Estimates for ideal, clean interfaces

Fe3Al(100) (Fm-3m) deposited on CdS(10-10) (P63mc) was studied in ML-r2SCAN+rVV10 (remark: this method failed a lab check: work of separation), where its ideal work of separation equals 1.69 J/m^2.

Pm-3m ScRh3(110) on P63/mmc Sr(0001) was studied in ML-r2SCAN+rVV10, where its ideal work of separation equals 2.81 J/m^2.